Properties predicted by machine learning for real and hypothetical materials (not calculations):

Ga₂In₂Al₈TiZr (Pmmm) was studied in ML-r²SCAN, quasi-harmonic to first order, where its mean linear thermal expansion at 300 K by r2SCAN equals 15.1 10⁻⁶/K.
Within ML-r2SCAN, YPt4CuAl2 (R-3m) is found to have a plasma frequency of 4.86 eV.
the Ca impurity in Pd at T = 400 K was studied in ML-r2SCAN, where its free energy of segregation to grain boundaries equals -0.66 eV.
BaCu2GeS4 (P3121) was studied in ML-HSE06, where its electronic permittivity equals 6.01.
Within ML-r²SCAN+rVV10, Ta₂HfC₃ (Immm) is found to have an estimated band gap of 0.00 eV.
Within ML-HSE06, a Co atom occupying a Zn lattice site in ZnSr₂PN (P2₁/m) (remark: further charges may be stable) is found to have a transition level above valence band (0/-1) of 1.15 eV.
In₃La₉N₂ (P-3m1) was studied in ML-r2SCAN, where its formation energy equals -0.82 eV per atom.
Within ML-HSE06 + spin-orbit coupling, the In₀.₄₃₇₅Ga₀.₅₆₂₅As₀.₆₂₅Sb₀.₃₇₅/AlSb heterojunction, coherently strained to (001)-oriented In₀.₅₆₂₅Al₀.₄₃₇₅P (remark: this method failed a lab check) is found to have a hole barrier from the first layer into the second of 0.03 eV.